## Sr10FeGe4Y20 (I4/m)
ML-r2SCAN+U results
G: 19.5 GPa